Calculated results with some random noise added

4H-SiC, B_Si substitution next to S substituting for C | approximate HSE06 | +1/0 thermodynamic level (from VBM): 3.11 eV
wurtzite AlN, O_N-V_N pair | approximate HSE06 | ε(+1/0) referenced to the valence band edge: 4.37 eV
polar orthorhombic HfO2, Mg-on-Hf substitution directly beside La substituting for Hf | approximate HSE06 | thermodynamic 0/-1 level above the valence band: 0.79 eV
alpha-quartz SiO2 (P3221), single C atom replacing O as a nearest neighbour of an interstitial H atom | approximate HSE06 | 0/-1 ionization level above the VBM: 5.53 eV